Q: What does ML-r2SCAN with HSE06 band edges give for YB₁₂/InAlAs₂(110) (remark: this method failed a lab check)?
A: The n-SBH is 0.37 eV.